These calculated values have been blurred a little, so none is exact.

Estimated segregation energy from the bulk for B_Si at the a-Ti0.50Si0.50/Si contact (plane 3, site 1, 4 Si neighbours, sample 21) (approximate HSE06 + SOC): -0.93 eV.
The approximate HSE06 + SOC result for the segregation energy from the bulk of Sb for Si in plane 1 (site 1, with 2 Ge and 2 Si as neighbours) at a contact of amorphous Ti0.50(Si,Ge)0.50 on Si0.5Ge0.5, sample 11 is about -1.20 eV.
What does approximate HSE06 + SOC give for the segregation energy from the bulk of Se-doped a-Ti0.33(Si,Ge)0.67/Si0.5Ge0.5 contact sample 4 (dopant on Si site 2, plane 3, coordination: 1 Ge + 3 Si)? about -0.80 eV.
Applied to substitutional Sn on Si site 22, coordinated by 8 Ti and 2 Si, on the film side of the interface between Si and amorphous Ti0.50Si0.50 (wide sample 4), approximate HSE06 (VASP, unrelaxed) gives the segregation energy from the bulk as 0.34 eV.
The approximate r2SCAN (VASP, unrelaxed, k points: 3) segregation energy from the bulk for phosphorus substituted for silicon at site 5 (next to 1 Ti and 4 Si) in atomic layer 1 of wide sample 6 of an amorphous Ti0.50Si0.50 contact on silicon is -0.30 eV.
Question: For the Ga-doped a-Ti0.50(Si,Ge)0.50/Si0.5Ge0.5 contact stack (sample 3, dopant substituted for Ge at site 13 of the amorphous film, local environment of 8 Ti and 1 Si), what is the segregation energy from the bulk in approximate HSE06 (VASP, unrelaxed, k points: 2)? Answer: about -0.1 eV.
With the approximate r2SCAN (Ansatz, on VASP's structure) functional, the segregation energy from the bulk for the B-for-Si substitution in layer 1 of a-Ti0.33Si0.67/Si interface sample 3 (site 2, NN: 1 Ti + 4 Si) works out to about -0.60 eV.
Method: approximate HSE06 + SOC; property: segregation energy from the bulk; structure: S_Si at the a-Ti0.50Si0.50/Si contact (plane 2, site 1, 4 Si neighbours, sample 19); value: about -2.08 eV.
We report the approximate r2SCAN (VASP, unrelaxed, k points: 4) segregation energy from the bulk for an amorphous Ti0.50Si0.50 contact on Si (sample 6) with Al in place of the Si atom at site 7 in the film (adjacent to 7 Ti and 3 Si) as -1.0 eV.
Turning to the Sb-for-Si substitution in layer 2 of a-Ti0.50Si0.50/Si interface sample 2 (site 1, NN: 1 Ti + 4 Si), the approximate r2SCAN (VASP, relaxed) segregation energy from the bulk amounts to about -0.3 eV.
The segregation energy from the bulk obtained with approximate r2SCAN (VASP, unrelaxed) for sample 1 of the a-Ti0.50(Si,Ge)0.50/Si0.5Ge0.5 contact stack with B in place of Si in the amorphous layer (site 2, coordination shell of 2 Ti, 3 Ge and 2 Si) is about -0.71 eV.
We report the approximate r2SCAN (Ansatz, on VASP's structure) segregation energy from the bulk for sample 4 of the a-Ti0.50(Si,Ge)0.50/Si0.5Ge0.5 contact stack with B in place of Si in the amorphous layer (site 4, coordination shell of 3 Ti, 2 Ge and 2 Si) as -0.44 eV.
For the segregation energy from the bulk of Se_Si at the a-Ni0.50Si0.50/Si contact (plane 1, site 1, 4 Si neighbours, sample 3), approximate r2SCAN (Ansatz, on VASP's structure, k points: 4) yields about -1.6 eV.
System: Sn substituting for Ge at the interface of amorphous Ti0.50(Si,Ge)0.50 on Si0.5Ge0.5 (plane 1, site 4, 2 Ti and 2 Si neighbors, wide sample 5); functional: approximate r2SCAN (Ansatz, on VASP's structure); segregation energy from the bulk: -0.39 eV.
For a system consisting of B in a void of the film (site 1, with 1 Co and 3 Si as neighbours) at a contact of amorphous Co0.50Si0.50 on Si, sample 1, the approximate r2SCAN (Ansatz, on VASP's structure) segregation energy from the bulk is -0.9 eV.
The segregation energy from the bulk that approximate r2SCAN (VASP, relaxed, k points: 4) assigns to P for Si in plane 3 (site 1, with 4 Si as neighbours) at a contact of amorphous Ti0.33Si0.67 on Si, sample 2 is -0.7 eV.
